Estimated by a model fitted to DFT

R-3m NaYS2(0001) on Fddd RuAl2(001); ML-estimated r²SCAN+rVV10; work of separation: 0.47 J m-2
F-43m ScNiBi(110) on Fm-3m Mg2Si(110); ML-estimated r²SCAN+rVV10; work of separation: 2.03 J m-2
orthorhombic CuTe(001) deposited on fcc Al(111); ML-estimated r²SCAN+rVV10; work of separation: 0.43 J m-2
P6/mmm VB2(10-11) on Fm-3m Na2O(111); ML-estimated r²SCAN+rVV10 (remark: this method failed a lab check: work of separation); work of separation: 0.6 J m-2
tetragonal Nb3Si(100) deposited on cubic LaZn(100); ML-estimated r²SCAN+rVV10; work of separation: 3.16 J m-2
F-43m BN(110) on P42/mnm MgF2(100); ML-estimated r²SCAN+rVV10; work of separation: 0.68 J m-2
hexagonal PdTe(10-10) deposited on pyrite-type CuS2(110); ML-estimated r²SCAN+rVV10; work of separation: 0.7 J m-2
orthorhombic BaAg2(011) deposited on monoclinic AlNbO4(110); ML-estimated r²SCAN+rVV10 (remark: this method failed a lab check: work of separation); work of separation: 0.99 J m-2
CrB-type NiB(111) deposited on tetragonal CuAu(110); ML-estimated r²SCAN+rVV10; work of separation: 2.89 J m-2
fcc Au(110) deposited on rhombohedral AlF3(10-14); ML-estimated r²SCAN+rVV10 (remark: this method failed a lab check: work of separation); work of separation: 0.41 J m-2
cubic Mo3Ge(110) deposited on fcc Al(111); ML-estimated r²SCAN+rVV10; work of separation: 4.44 J m-2
I4/mmm Pt2Si(100) on Fm-3m LiH(100); ML-estimated r²SCAN+rVV10 (remark: this method failed a lab check: work of separation); work of separation: 1.22 J m-2